Estimated by a model fitted to DFT

Lanthanum at a magnesium site paired with magnesium on the oxygen site in rock-salt MgO was studied in surrogate HSE06, where its charge-conserving binding energy for La_Mg(+1) + Mg_O(-2) → La_Mg–Mg_O(-1) equals 1.64 eV. One P atom in place of a host Si atom in the first coordination shell of the Mn interstitial in silicon was studied in ML-estimated HSE06, where its binding energy at E_F = the valence band's top equals -0.72 eV. The Mn interstitial directly beside C at an interstitial site in wurtzite GaN was studied in estimated HSE06 (remark: shallow levels aren't counted), where its ε(+3/+2) referenced to the valence band edge equals 0.83 eV. Within surrogate HSE06, a single Be atom replacing La as a nearest neighbour of Hf occupying one Al site in rhombohedral LaAlO3 is found to have a binding energy (positive if they attract) (Be_La(0) + Hf_Al(+1) → Be_La–Hf_Al(+1)) of 0.48 eV. A complex of an interstitial Mn atom and Zn occupying one Si site at nearest-neighbour separation in zircon-type ZrSiO4 was studied in ML-HSE06, where its binding energy (positive if they attract) (Zn_Si(-2) + Mn_i(+1) → Zn_Si–Mn_i(-1)) equals 1.45 eV. Within ML-estimated HSE06, a complex of a Hf_In substitution and indium on the oxygen site in InGaZnO4 (space group P2/m) (an ordered alloy) is found to have a Fermi-level-dependent binding energy at the valence band's top of -1.1 eV. Within ML-HSE06, the nearest-neighbour pair of interstitial Li and substitutional Si on the O site in HfZrO4 (space group Pc) (an ordered alloy) is found to have an association energy for Si_O(-2) + Li_i(+1) → Si_O–Li_i(-1) of 0.68 eV. A nitrogen atom occupying a tellurium site next to titanium at a zinc site in zinc-blende ZnTe was studied in surrogate HSE06, where its binding energy (positive if they attract) (between neutral defects) equals 1.51 eV.